Machine-learning estimates, not calculations

[ML-HSE06] diamond cubic Si [Fd-3m], interstitial silicon beside phosphorus at a silicon site (remark: shallow levels aren't counted): transition level above valence band (+1/0) = 0.44 eV